Estimates for ideal, clean interfaces

With ML-r²SCAN+rVV10, we obtain for tetragonal Mn$_{2}$Au(103) with a fluorite-type PtIn$_{2}$(110) overlayer a W$_{sep}$ of 2.29 J/m2.